Li2NaPaO4 (P2/m, No. 10) by ML-r2SCAN => effective mass of holes 2.23 mₑ
SrRh2As2 (P3221, No. 154) by ML-r2SCAN => effective mass of holes 0.77 mₑ